Surrogate-model predictions

Crystal  Theory  Remark  Work of separation [J/m²]
R-3c LaCuO3(11-20) on P21/c SrNb2O6(010)  estimated r2SCAN+rVV10  this method failed a lab check: work of separation  1.94
cobalt monosilicide (110) (P2_13) on top of sodium chloride (110) (Fm-3m)  estimated r2SCAN+rVV10  this method failed a lab check: work of separation  0.39
Tl(0001) on SrO-ended SrTiO3(001) (cubic perovskite structure)  estimated r2SCAN+rVV10  this method failed a lab check: a work of adhesion's change between two substrates  0.49
P63/mmc Ti3Al(0001) on P-3m1 CaMg2As2(0001)  estimated r2SCAN+rVV10  this method failed a lab check: work of separation  1.5
P63/mcm Hf5Si3(10-10) on Pnma La2TiO5(100)  estimated r2SCAN+rVV10  this method failed a lab check: work of separation  2.14
SrZnF4(001) (I4_1/a) on top of Bi2MoO6(100) (Pca2_1)  estimated r2SCAN+rVV10  -  0.76
sodium magnesium fluoride (001) (Pnma) on top of CdZnTe2(100) (P-4m2) [zincblende (110)]  estimated r2SCAN+rVV10  -  0.29
niobium ditelluride (20-1) (C2/m) on top of tantalum monoboride (010) (Cmcm)  estimated r2SCAN+rVV10  -  2.49
Fm-3m MnO(100) on I4/mmm K2MgH4(001)  estimated r2SCAN+rVV10  -  0.53
actinium dihydride (111) (Fm-3m) on top of titanium silicon carbide (0001) (P6_3/mmc)  estimated r2SCAN+rVV10  -  2.2
SrSn(010) (Cmcm) on top of RbSmSe2(0001) (R-3m)  estimated r2SCAN+rVV10  this method failed a lab check: work of separation  0.27
Pm-3m KZnF3(110) on Pna21 BeSiN2(010)  estimated r2SCAN+rVV10  -  2.11
magnesium molybdate (110) (C2/m) on top of cadmium sulfide (110) (F-43m)  estimated r2SCAN+rVV10  -  0.41
potassium iodide (100) (Fm-3m) on top of gallium arsenate (01-12) (P3_121)  estimated r2SCAN+rVV10  -  0.35
calcium sulfate (100) (Cmcm) on top of CaAgP(0001) (P-62m)  estimated r2SCAN+rVV10  -  0.83
P-6m2 NbN(10-10) on R-3m Pt2Te3(0001)  estimated r2SCAN+rVV10  -  0.4